crystal; symmetry; method; remark; glass limit of κ_lat [W/mK]
Ba4Ca15Sr; P4/mmm; ML-r²SCAN; probably metallic, and in good metals electrons carry most of the heat; 0.305
Cu2Pd3W; P4/mmm; ML-r²SCAN; probably metallic, and in good metals electrons carry most of the heat; 0.95
KO3Si3; Fddd; ML-r²SCAN; -; 1.02
Hf2NiRuY; P-43m; ML-r²SCAN; probably metallic, and in good metals electrons carry most of the heat; 0.654
AcAl6; P4/nbm; ML-r²SCAN; probably metallic, and in good metals electrons carry most of the heat; 0.86
B4O10SrY2; P21/c; ML-r²SCAN; -; 1.97
Ag3NbF8; Pm-3m; ML-r²SCAN; -; 0.521
Cu3Ir2; R-3m; ML-r²SCAN; probably metallic, and in good metals electrons carry most of the heat; 1.02
Pm3Ti8Y; R3m; ML-r²SCAN; probably metallic, and in good metals electrons carry most of the heat; 0.570
DyHg; Pm-3m; ML-r²SCAN; probably metallic, and in good metals electrons carry most of the heat; 0.398
FeN2O2; P21/m; ML-r²SCAN+rVV10; -; 0.90
Mg2O14Ta3Y3; R-3m; ML-r²SCAN; -; 1.59
Ag2ScY; Fm-3m; ML-r²SCAN; probably metallic, and in good metals electrons carry most of the heat; 0.596
Ca2Mg5Pt3; Cmc21; ML-r²SCAN; probably metallic, and in good metals electrons carry most of the heat; 0.591
Pr6BiAs5; C2/m; ML-r²SCAN+rVV10; probably metallic, and in good metals electrons carry most of the heat; 0.562
Sm2Ni5C3; P4/mbm; ML-r²SCAN; probably metallic, and in good metals electrons carry most of the heat; 1.17
SrCe2Cu2Ge2; R-3m; ML-r²SCAN; probably metallic, and in good metals electrons carry most of the heat; 0.570
Al3Ni6Zn; P21/m; ML-r²SCAN; probably metallic, and in good metals electrons carry most of the heat; 1.39
In2O5Ta2; P21/c; ML-r²SCAN+U; probably metallic, and in good metals electrons carry most of the heat; 0.675
InNb2; Amm2; ML-r²SCAN; probably metallic, and in good metals electrons carry most of the heat; 0.822
BeCa2O3; Immm; ML-r²SCAN; -; 1.92
La2Si6Sr; P6/mmm; ML-r²SCAN; probably metallic, and in good metals electrons carry most of the heat; 0.642
Ba2CrO6Sr; Fm-3m; ML-r²SCAN; -; 1.00
Ag2Pt3Sb; Cmmm; ML-r²SCAN; probably metallic, and in good metals electrons carry most of the heat; 0.595
Ac5Zr3N8; R-3m; ML-r²SCAN; probably metallic, and in good metals electrons carry most of the heat; 0.99
Ce2O4PtSi; Pbcm; ML-r²SCAN+U; -; 0.91
Ga2InPdSn2Y3; Amm2; ML-r²SCAN; probably metallic, and in good metals electrons carry most of the heat; 0.589
Ir4Mn3Sb4; Immm; ML-r²SCAN; probably metallic, and in good metals electrons carry most of the heat; 0.654
AuSe2Sn3; C2/m; ML-r²SCAN; probably metallic, and in good metals electrons carry most of the heat; 0.408
Fe2Ga2Th; I4/mmm; ML-r²SCAN; probably metallic, and in good metals electrons carry most of the heat; 0.717
LiNb2Pt; Fm-3m; ML-r²SCAN; probably metallic, and in good metals electrons carry most of the heat; 0.90
AgRhTi3Y3; Amm2; ML-r²SCAN; probably metallic, and in good metals electrons carry most of the heat; 0.642